rhombohedral GaPd$_5$Y$_2$ (space group R3) by ML-r2SCAN meta-GGA → plasma frequency 3.01 eV